Formula & Functional & Remark & Energy of formation ΔE_f [eV per atom] \\
\hline
amorphous Cu47Si53 (at.%) & ML-r²SCAN & a learned potential made the glass & 0.20 \\